In place of calculations or measurements, all entries below give a machine-learned model's estimate of what the named method would yield. Some random noise has been added.

Estimated separation energy per unit area (after relaxation, impurity kept on the side that minimizes the energy) for the NiAl(110)/molybdenum disilicide-type MoSi2(001) junction incorporating C impurities at 6.5e14 cm⁻² (remark: not checked against measurements) (surrogate r2SCAN): 2.1 J/m2.
For a system consisting of rutile-type MgF2(101) covered first with 6.9 F atoms per square nanometre and then with CuPd(110) (remark: not checked against measurements), the surrogate r2SCAN relaxed separation energy per unit area is 0.9 J/m2.
The predicted binding energy (neutral pair relative to its separate neutral parts, positive if bound) for the nearest-neighbour configuration of the Ni_i defect and Y substituting for Ge in rutile GeO2, using surrogate HSE06, is about 3.9 eV.
For the Re/Ge(001) interface with C substituting for Ge (remark: an idealized interface), surrogate r2SCAN gives the bulk-to-interface transfer energy (dopant energy at the best interface site minus that in the semiconductor) as -1.5 eV.
The surrogate HSE06 result for the pairwise binding energy of a complex of substitutional Se on the Si site and the Ru_Si substitutional defect at nearest-neighbour separation in SiGe (F-43m) (remark: all defects neutral) is about 1.5 eV.
Based on surrogate r2SCAN, the solute segregation energy (energy with the dopant at its preferred interface site less that with it in the semiconductor) for a single P atom replacing Ge at the boundary between Ge(001) and a film of Ir (remark: an idealized interface) is estimated at -0.90 eV.
Using surrogate r2SCAN, we find that the interface segregation energy (referenced to the dopant inside the semiconductor, negative if the best interface site attracts it) for an interface between MoNi3 and Si(110) containing one Al atom in an interstitial position (remark: an idealized interface) is about -2.4 eV.
Within surrogate HSE06, the pair stabilization energy (energy saved by combining two neutral defects into a neutral complex) for Zr substituting for Ge next to substitutional H on the Ge site in SiGe comes to about 2.1 eV.
For a system consisting of the RuAl(110)/β-YF3-type YF3(111) stack with S at an areal density of 5.9 nm^-2 between the layers (remark: this method failed a lab check: a work of adhesion's change between two substrates), the surrogate r2SCAN+rVV10 relaxed separation work (lower of the values for leaving the impurity on the film or on the substrate) is 0.4 J/m².
In surrogate HSE06, the defect binding energy (pair and separate parts all uncharged, positive means bound) associated with the nearest-neighbour configuration of H substituting for S and one Al atom in place of a host Mo atom in bulk 2H-MoS2 is 0.9 eV.
For reference, the surrogate HSE06 defect binding energy (pair and separate parts all uncharged, positive means bound) for N at a site normally held by Si and a single Mn interstitial side by side in Si (Fd-3m) is 1.4 eV.
Estimated work of adhesion (energy per area to part the interface into relaxed surfaces, leaving the impurity where the energy is lower) for the Nb(110)/SrO-ended cubic perovskite-type SrTiO3(001) interface with 6.6 atoms/nm² of S (remark: not checked against measurements) (surrogate r2SCAN): about 0.5 J/m2.
Within the surrogate r2SCAN approximation, the relaxed separation work for a film of TiN(001) on rock salt-type HfC(001) with O at a coverage of 1/3 ML at the interface (remark: not checked against measurements) takes the value 0.96 J/m².
The neutral binding energy (referenced to the two isolated neutral defects, positive if pairing is favoured) obtained with surrogate HSE06 for Cr substituting for Cu and the N interstitial on neighbouring sites in cuprite Cu2O is about 3.6 eV.
